Surrogate-model predictions

crystal, functional, remark, result
Cmcm CaTi2O4(001)/Cmcm ZrGe2(001), ML-r²SCAN+rVV10, -, interface separation energy 1.3 J m⁻²
Pmmn CuTe(001)/P63/mmc Tc(0001), ML-r²SCAN+rVV10, -, interface separation energy 1.8 J m⁻²
Au(111)/C-terminated Ti3AlC(111), ML-r²SCAN+rVV10, "this method has passed no lab check, and failed one on pairs that react", work of interfacial separation per unit area 2.6 J m⁻²
I-42d MgGeP2(001) on Pna21 BiInO3(010), ML-r²SCAN+rVV10, -, interface separation energy 1.7 J m⁻²
V(110)/MgGa2O4(001), ML-r²SCAN+rVV10, this method failed a lab check: a work of adhesion's change between two substrates, work of interfacial separation per unit area 1.9 J m⁻²
I4/m Zr5Te4(110)/Fm-3m PtIn2(110), ML-r²SCAN+rVV10, -, interface separation energy 1.2 J m⁻²
I4/mmm MoSi2(001) on Pna21 ZnSiN2(010), ML-r²SCAN+rVV10, this method failed a lab check: work of separation, interface separation energy 2.3 J m⁻²
Cmce CoGe2(201) on P4/mmm PdHg(110), ML-r²SCAN+rVV10, -, interface separation energy 2 J m⁻²
P4/mmm BaNb4O6(001) on P4mm PbTiO3(210), ML-r²SCAN+rVV10, this method failed a lab check: work of separation, interface separation energy 1.7 J m⁻²
C2/m NbTe2(20-1)/I4/mcm Ta5Si3(110), ML-r²SCAN+rVV10, -, interface separation energy 1.9 J m⁻²
Fm-3m NdSe(100) on Pm-3m Ca3PN(100), ML-r²SCAN+rVV10, this method failed a lab check: work of separation, interface separation energy 1.1 J m⁻²
CoAl(110) on C(001) (diamond structure), ML-r²SCAN+rVV10, this method failed its lab check, work of interfacial separation per unit area 3.1 J m⁻²
P63/mmc Zr(10-11)/P-3m1 CaMg2N2(0001), ML-r²SCAN+rVV10, this method failed a lab check: work of separation, interface separation energy 1.9 J m⁻²
Pbcn Rh2S3(001)/R32 Ga7Te10(01-12), ML-r²SCAN+rVV10, -, interface separation energy 0.9 J m⁻²
Cmcm SrSn(001)/Pm-3m MgAu(100), ML-r²SCAN+rVV10, -, interface separation energy 1.7 J m⁻²
Fm-3m Co2MnAl(111)/R-3m KBiS2(11-20), ML-r²SCAN+rVV10, this method failed a lab check: work of separation, interface separation energy 2 J m⁻²